CaCu6Zn5 [Cmmm] by ML-r²SCAN → formation enthalpy -0.1 eV/atom